ML-DFT (r2SCAN) predicts that Ca2Fe2Ti2O9 [Pbcn] has an estimated band gap of 2.01 eV.

ML-r²SCAN+U predicts that CsUO2(NO3)3 (cesium uranyl trinitrate) [R-3c] has an estimated band gap of 3.21 eV.